Estimated by a model fitted to DFT

Task: estimate the ML-hybrid DFT (HSE06) result for the F–Li complex (F_O–Li_Hf) in baddeleyite-type hafnia.
Answer: binding energy (positive if they attract) (between neutral defects) 5.34 eV